According to ML-r2SCAN+U, BaSrFeF7 (P21/c) has a magnetic polarization J of 0.011 T.
According to ML-r2SCAN, Al1 Cr1 Ru1 (#107) has an imaginary part of the dielectric constant due to interband transitions at 2 eV of 26.5.
At the ML-r2SCAN level, Ba5 Bi1 Ge2 (#140) shows a cohesive energy per atom with spin-orbit coupling (SOC) of 3.26 eV per atom.
According to ML-r2SCAN+rVV10, the L12 HfIr₃(100)/TaN(101̄1) (P6̄2m) interface has a shortest film–substrate distance of 2.05 angstrom.
According to ML-r2SCAN, Hf2 O6 Pu1 Y1 (#225) has a zero-point energy correction of 55.2 meV/atom.
At the ML-r2SCAN+U level, Cr1 O6 Y3 (#148) (at 300 K) shows a Wigner coherence term as a percentage of total κL of 3.6.
According to ML-r2SCAN+U+rVV10, Co4 H9 O27 Re3 Zn6 (#164) has a largest atomic magnetic moment of 2.48 μB.
At the ML-r2SCAN level, BaNa2P4O12 (P4/nbm) shows a centroid of the phonon DOS of 487 cm⁻¹.